Estimates, from a fitted model

Columns: ML-estimated Debye temperature Θ_D [K]; ML-estimated total thermal conductivity [W/m·K]; ML-estimated bulk modulus [GPa]; ML-estimated shear modulus [GPa]
LaFePO0.95F0.05 (P4/nmm): 360, 3.67, 100, 51
Sb1.92Nb0.08O3: 267, 1.82, 33, 23
PtFeIn6BeSc2: 255, 15.0, 100, 42
LaK3Ge2O7: 342, 1.54, 60, 27
ErZnGa: 330, 20.7, 80, 60
LaPRh3: 271, 14.6, 150, 53
Ag3Ga2La: 227, 13.1, 78, 29
Mg3Bi4La3: 193, 1.34, 48, 27
PbNbMn: 239, 4.38, 110, 47
PdGaAs: 247, 4.56, 110, 35
Bi2Ag2EuSe2O4: 206, 0.93, 66, 30
F2: 157, 2.33, 4.0, 3.5
Ni2YGe2: 349, 23.2, 120, 49
YGeBr2: 193, 1.80, 24, 13
Ge3Ir: 291, 9.0, 130, 54
Ir2NbSi: 298, 10.7, 270, 110
Co0.01Mo0.99: 453, 138, 270, 120
ScAlPt2: 217, 28.6, 180, 35
Fe3DyGe2: 370, 5.2, 130, 66
YAgAs2: 280, 17.6, 80, 41
CsH5C6O6Br2: 203, 1.48, 11, 6.1
ZnZrHf: 279, 17.5, 100, 51
Ca0.39Sr0.61Pd3P: 227, 15.0, 110, 42
SnTa2C: 297, 30.8, 200, 80
MnTeRh2: 250, 24.2, 150, 48
Sb12LaCo4: 305, 3.67, 90, 60
Ga6Co6Gd: 392, 18.1, 150, 78
SnMgLa2S6: 297, 1.17, 71, 33
Tb3Ir29Si4B10: 315, 11.2, 290, 110
Y12Os4Ca: 222, 1.18, 60, 28
Pt7Mg4As6: 216, 7.9, 130, 35
Tb2Ru3In9: 243, 19.4, 90, 47